CrGe on Si(110), with segregated Te by ML-r²SCAN with HSE06 band edges (remark: this method failed a lab check) => Φ<sub>Bn</sub> 0.26 eV
TaBe<sub>8</sub>Sn<sub>7</sub>As<sub>16</sub> [I-4] by ML-r2SCAN meta-GGA => static relative permittivity 13.5
crystalline HfTiN<sub>2</sub>/a-ZrO<sub>2</sub>, with 4.5 interfacial O atoms per nm² by ML-r2SCAN meta-GGA (remark: a learned potential made the glass) => unrelaxed interfacial separation energy per unit area 5.26 J/m^2
Yb<sub>2</sub>Ni<sub>11</sub>Sn<sub>9</sub>Pd<sub>4</sub> [I-4m2] by ML-r2SCAN meta-GGA => free-carrier plasma frequency 2.96 eV
Hf<sub>16</sub>Ga<sub>7</sub>IrPt<sub>16</sub> [C2/m], (010) slab by an ML model of the study of adsorption in HSE06 (starting from r²SCAN+rVV10's structures) => sulfur adsorption energy calculated with the HSE06 hybrid functional -2.68 eV
LuAl<sub>7</sub>Si<sub>16</sub>O<sub>40</sub>(O<sub>2</sub>)<sub>4</sub> [P1], (010) slab by ML-r²SCAN+rVV10 => specific surface energy 0.18 J/m^2
crystalline Ag<sub>3</sub>Ti/a-ZrO<sub>2</sub>, with 2 interfacial O atoms per nm² by ML-r2SCAN meta-GGA (remark: a learned potential made the glass) => unrelaxed interfacial separation energy per unit area 3.03 J/m^2
Al<sub>0.4375</sub>Ga<sub>0.5625</sub>P<sub>0.3125</sub>Sb<sub>0.6875</sub>–CdSe<sub>0.375</sub>S<sub>0.625</sub> heterointerface (substrate: InP(110)) by ML-HSE06 with spin–orbit coupling (remark: this method failed a lab check) => valence band discontinuity ΔE<sub>v</sub> (positive if higher in Al<sub>0.4375</sub>Ga<sub>0.5625</sub>P<sub>0.3125</sub>Sb<sub>0.6875</sub>) 1.47 eV
tetragonal TiAl<sub>3</sub>(101)/tetragonal NiF<sub>2</sub>(100) by ML-r²SCAN+rVV10 with HSE06 band edges (remark: this method failed a lab check) => Φ<sub>Bn</sub> 2.49 eV
Ti<sub>3</sub>InN<sub>2</sub> [P6<sub>3</sub>/mmc], (10-10) slab by ML-r²SCAN+rVV10 => electron work function 3.67 eV
P42/mnm GeO2(110) on Cmc21 Si2N2O(010), fit 2 by ML-r²SCAN+rVV10 with HSE06 band edges => valence band discontinuity ΔE<sub>v</sub> (positive if higher in GeO<sub>2</sub>) -1.44 eV
rubidium lithium lead oxide RbLi3PbO4 [P-1, No. 2], (114) surface plane, from the bulk band edges by ML-r2SCAN meta-GGA => ionisation energy 5.25 eV
Ag<sub>0.5</sub>K<sub>0.5</sub>TaO<sub>3</sub>–PbTiO<sub>3</sub> heterointerface (substrate: KNbO<sub>3</sub>(001)) by an ML model of a dielectric-dependent hybrid with spin–orbit coupling (remark: this method failed a lab check) => conduction band discontinuity ΔE<sub>c</sub> (positive if higher in PbTiO<sub>3</sub>) -0.25 eV
TlSrPO4 [Pnma] by ML-r²SCAN and r²SCAN+rVV10 => electronic dielectric constant 3.41
Fd-3m MgCu2(100) on I-43d Bi4Si3O12(110) by ML-r²SCAN+rVV10 (remark: this method failed a lab check) => ideal work of separation (W<sub>sep</sub>) 1.80 J/m^2
BiOI monolayer contacted by 1T-TaSe<sub>2</sub> by ML-r²SCAN+rVV10 with HSE06 band edges (remark: this method failed a lab check) => Φ<sub>Bn</sub> 0.20 eV
Zr2Sc9Zn15Ga [Cmmm] by ML-r2SCAN meta-GGA => free-carrier plasma frequency 2.58 eV
RuAl(110) bonded to β-gallia-type Ga<sub>2</sub>O<sub>3</sub>(100) by ML-r²SCAN+rVV10 with HSE06 band edges => Φ<sub>Bn</sub> 0.32 eV
ordered Sr<sub>0.4</sub>Ca<sub>0.6</sub>W<sub>2</sub>Se<sub>7</sub> [C2/c] by ML-r2SCAN meta-GGA => estimated band gap E<sub>g</sub> 1.33 eV
CaPtSn [P-62m], (0001) slab by ML-r2SCAN meta-GGA => specific surface energy 1.03 J/m^2
cubic Ar(111)/monoclinic Ag<sub>2</sub>ZnSiS<sub>4</sub>(010) heterojunction by ML-r²SCAN+rVV10 with HSE06 band edges => valence band discontinuity ΔE<sub>v</sub> (positive if higher in Ar) -4.44 eV
V<sub>3</sub>Ir<sub>3</sub>Pd<sub>2</sub> [Pmmm] by ML-r2SCAN meta-GGA => free-carrier plasma frequency 3.94 eV
CuAlSeS [I2<sub>1</sub>2<sub>1</sub>2<sub>1</sub>], Sn<sub>S</sub> defect by ML-DD-RSH-CAM (remark: further charges may be stable) => ε(0/−1) − E<sub>v</sub> 2.16 eV
Lu2Zr11C12 [R-3m] by ML-r²SCAN, quasi-harmonic to first order => α<sub>V</sub>/3 at 300 K (r2SCAN) 6.2 10⁻⁶/K
CaAs<sub>2</sub>O<sub>6</sub> [C2/m], (001) slab, from the bulk band edges by ML-r²SCAN+U => ionisation energy 4.96 eV
Ag(111) bonded to GaPO<sub>4</sub>(01−12) by ML-r²SCAN+rVV10 with HSE06 band edges => Φ<sub>Bn</sub> 2.51 eV
Zr7GeH2S16O [P42/nnm], interstitial N by an ML model of the study of a defect (r²SCAN, against HSE06's band edges) (remark: further charges may be stable) => defect formation energy at mid-gap under the most favorable growth conditions 2.88 eV
Ag<sub>2</sub>Zn<sub>2</sub>H<sub>7</sub> [P-1] by ML-r2SCAN meta-GGA => hole effective mass m<sub>h</sub>* 0.93 mₑ
platinum, Ni in dilute solid solution by ML-r2SCAN meta-GGA => heat of solution ΔH<sub>sol</sub> from the pure element -0.39 eV
LiNd<sub>4</sub>Ge<sub>4</sub> [Pnma], (101) slab by ML-r2SCAN meta-GGA => specific surface energy 1.01 J/m^2
SrLa<sub>4</sub>Tc<sub>4</sub> [P-6m2] by ML-r2SCAN meta-GGA => estimated band gap E<sub>g</sub> 0.00 eV
a-Y<sub>0.59</sub>Si<sub>0.38</sub>La<sub>0.03</sub>O<sub>0.845</sub>N<sub>0.563</sub> by ML-r2SCAN meta-GGA (remark: a learned potential made the glass) => energy of formation -2.67 eV per atom